{"compound": "Ca2IrSiP2", "space_group": "P-6m2", "method": "ML-r2SCAN meta-GGA", "remark": "probably metallic, and in good metals electrons carry most of the heat", "minimum lattice thermal conductivity [W m⁻¹ K⁻¹]": 0.84}
{"compound": "Nb2S2GeSi", "space_group": "P4mm", "method": "ML-r2SCAN meta-GGA", "remark": "probably metallic, and in good metals electrons carry most of the heat", "minimum lattice thermal conductivity [W m⁻¹ K⁻¹]": 1.23}
{"compound": "Fe3Tm2HoB6", "space_group": "I4_132, no. 214", "method": "ML-r2SCAN meta-GGA", "remark": "probably metallic, and in good metals electrons carry most of the heat", "minimum lattice thermal conductivity [W m⁻¹ K⁻¹]": 1.41}
{"compound": "Ti4HfSe10", "space_group": "P-3m1, no. 164", "method": "ML-r2SCAN+rVV10", "remark": "probably metallic, and in good metals electrons carry most of the heat", "minimum lattice thermal conductivity [W m⁻¹ K⁻¹]": 0.538}
{"compound": "Dy2Zn6Si3", "space_group": "P-62m", "method": "ML-r2SCAN meta-GGA", "remark": "probably metallic, and in good metals electrons carry most of the heat", "minimum lattice thermal conductivity [W m⁻¹ K⁻¹]": 0.93}
{"compound": "PtTa2Hf", "space_group": "P4_2/mmc, no. 131", "method": "ML-r2SCAN meta-GGA", "remark": "probably metallic, and in good metals electrons carry most of the heat", "minimum lattice thermal conductivity [W m⁻¹ K⁻¹]": 0.786}
{"compound": "AlFe2Si4", "space_group": "Fmm2, no. 42", "method": "ML-r2SCAN meta-GGA", "remark": "probably metallic, and in good metals electrons carry most of the heat", "minimum lattice thermal conductivity [W m⁻¹ K⁻¹]": 1.78}
{"compound": "Mg23V6Si", "space_group": "Fm-3m, no. 225", "method": "ML-r2SCAN meta-GGA", "remark": "probably metallic, and in good metals electrons carry most of the heat", "minimum lattice thermal conductivity [W m⁻¹ K⁻¹]": 1.03}
{"compound": "perovskite VDyO3", "method": "ML-r2SCAN+U", "minimum lattice thermal conductivity [W m⁻¹ K⁻¹]": 1.50}
{"compound": "Mn19Hf2Si28P7", "space_group": "R-3, no. 148", "method": "ML-r2SCAN meta-GGA", "remark": "probably metallic, and in good metals electrons carry most of the heat", "minimum lattice thermal conductivity [W m⁻¹ K⁻¹]": 1.80}
{"compound": "NbMn3Ga2C2", "space_group": "P3m1", "method": "ML-r2SCAN meta-GGA", "remark": "probably metallic, and in good metals electrons carry most of the heat", "minimum lattice thermal conductivity [W m⁻¹ K⁻¹]": 1.45}
{"compound": "VTiSc", "space_group": "P4/nmm, no. 129", "method": "ML-r2SCAN meta-GGA", "remark": "probably metallic, and in good metals electrons carry most of the heat", "minimum lattice thermal conductivity [W m⁻¹ K⁻¹]": 0.93}
{"compound": "Ni2Nb2Zr2PSe", "space_group": "P2_1/m, no. 11", "method": "ML-r2SCAN meta-GGA", "remark": "probably metallic, and in good metals electrons carry most of the heat", "minimum lattice thermal conductivity [W m⁻¹ K⁻¹]": 1.11}
{"compound": "Ti4Ta7Ge2N10", "space_group": "Fd-3m, no. 227", "method": "ML-r2SCAN meta-GGA", "remark": "probably metallic, and in good metals electrons carry most of the heat", "minimum lattice thermal conductivity [W m⁻¹ K⁻¹]": 1.43}
{"compound": "NbLuP3", "space_group": "P2_1/m, no. 11", "method": "ML-r2SCAN meta-GGA", "remark": "probably metallic, and in good metals electrons carry most of the heat", "minimum lattice thermal conductivity [W m⁻¹ K⁻¹]": 0.96}
{"compound": "CoRe2PdSe4S4", "space_group": "I-4", "method": "ML-r2SCAN+U", "minimum lattice thermal conductivity [W m⁻¹ K⁻¹]": 0.512}
{"compound": "Au3Pd4Al44Y3", "space_group": "I4/m, no. 87", "method": "ML-r2SCAN meta-GGA", "remark": "probably metallic, and in good metals electrons carry most of the heat", "minimum lattice thermal conductivity [W m⁻¹ K⁻¹]": 1.03}
{"compound": "PdCu2C", "space_group": "R-3m, no. 166", "method": "ML-r2SCAN meta-GGA", "remark": "probably metallic, and in good metals electrons carry most of the heat", "minimum lattice thermal conductivity [W m⁻¹ K⁻¹]": 1.08}
{"compound": "Pt2SmC", "space_group": "Pmma, no. 51", "method": "ML-r2SCAN meta-GGA", "remark": "probably metallic, and in good metals electrons carry most of the heat", "minimum lattice thermal conductivity [W m⁻¹ K⁻¹]": 0.680}
{"compound": "K3Na2SnBi3", "space_group": "P1", "method": "ML-r2SCAN+rVV10", "minimum lattice thermal conductivity [W m⁻¹ K⁻¹]": 0.280}
{"compound": "MgCr", "space_group": "P4/nmm, no. 129", "method": "ML-r2SCAN meta-GGA", "remark": "probably metallic, and in good metals electrons carry most of the heat", "minimum lattice thermal conductivity [W m⁻¹ K⁻¹]": 1.19}
{"compound": "GaMo2Sr2", "space_group": "Immm, no. 71", "method": "ML-r2SCAN meta-GGA", "remark": "probably metallic, and in good metals electrons carry most of the heat", "minimum lattice thermal conductivity [W m⁻¹ K⁻¹]": 0.554}
{"compound": "CdCs6O4", "space_group": "P6_3mc, no. 186", "method": "ML-r2SCAN+rVV10", "minimum lattice thermal conductivity [W m⁻¹ K⁻¹]": 0.350}
{"compound": "Ta2CuF12", "space_group": "P-1, no. 2", "method": "ML-r2SCAN+U+rVV10", "minimum lattice thermal conductivity [W m⁻¹ K⁻¹]": 0.618}